Estimates for ideal, clean interfaces

Pm-3m TmAu(100)/Fm-3m RbBr(100)
functional: estimated r2SCAN+rVV10
remark: this method failed a lab check: work of separation
work of interfacial separation: 0.5 J m⁻²

Pt3Sn(111)–AlPO4(10−12) interface
functional: estimated r2SCAN+rVV10
remark: this method failed a lab check: a work of adhesion's change between two substrates
work of separation (WoS): 0.7 J m⁻²

Fm-3m HfN(100)/Fd-3m Bi2Ru2O7(100)
functional: estimated r2SCAN+rVV10
work of interfacial separation: 3.3 J m⁻²

Pm-3m BaNbO3(100)/P4/nmm LaSF(101)
functional: estimated r2SCAN+rVV10
remark: this method failed a lab check: work of separation
work of interfacial separation: 1.4 J m⁻²

I4_1/amd WB(001)/F-43m AlSb(100)
functional: estimated r2SCAN+rVV10
remark: this method failed a lab check: work of separation
work of interfacial separation: 1.8 J m⁻²

R-3m Bi2Te3(0001) on I41/amd BaCu2O2(100)
functional: estimated r2SCAN+rVV10
work of interfacial separation: 0.5 J m⁻²

I4/mcm Ni2B(211)/F-43m GaN(111)A
functional: estimated r2SCAN+rVV10
remark: this method failed a lab check: work of separation
work of interfacial separation: 3.8 J m⁻²

Fm-3m Ag(110) on I-43d Th3P4(110)
functional: estimated r2SCAN+rVV10
remark: this method failed a lab check: work of separation
work of interfacial separation: 1.5 J m⁻²

I4_1md NbP(001)/Pn-3m SiC2N4(100)
functional: estimated r2SCAN+rVV10
remark: this method failed a lab check: work of separation
work of interfacial separation: 2.5 J m⁻²

P3_112 V6C5(0001)/Pm-3m YbHg(110)
functional: estimated r2SCAN+rVV10
work of interfacial separation: 2.6 J m⁻²

Pmmn Cu3Sn(100)/P-62m Pd2Si(11-21)
functional: estimated r2SCAN+rVV10
work of interfacial separation: 2.7 J m⁻²

P6_3/mmc Pm(0001)/P6_3/mmc Ti2AlC(0001)
functional: estimated r2SCAN+rVV10
work of interfacial separation: 2.8 J m⁻²

P-3m1 Ag2F(10-10)/Fm-3m LiH(100)
functional: estimated r2SCAN+rVV10
remark: this method failed a lab check: work of separation
work of interfacial separation: 1.4 J m⁻²

Pb(111)–ZnWO4(010) interface
functional: estimated r2SCAN+rVV10
remark: this method failed a lab check: a work of adhesion's change between two substrates
work of separation (WoS): 0.5 J m⁻²

Pm-3m Pd3Sn(100)/P-42_1m BaTe3(100)
functional: estimated r2SCAN+rVV10
remark: this method failed a lab check: work of separation
work of interfacial separation: 2.1 J m⁻²

TiN(001) on TaC(001) (rock salt structure)
functional: estimated r2SCAN+rVV10
remark: this method has passed no lab check, and failed one on pairs that react
work of separation (WoS): 1.3 J m⁻²